## PbZn3O4 (space group P4/ncc, no. 130)
ML-r²SCAN and HSE06 results
low-frequency dielectric constant: 17.2